Surrogate-model predictions

When Pm-3m KMgF3(100) on I-42d ZnGeAs2(100) is calculated with ML-predicted r2SCAN+rVV10, the separation work is 0.5 J/m2.

We ran ML-predicted r2SCAN+rVV10 on a Pm$\bar{3}$m HfIr$_3$ (111)/P6$_3$/mmc Mg (0001) stack and found that its separation work is 3.1 J/m2.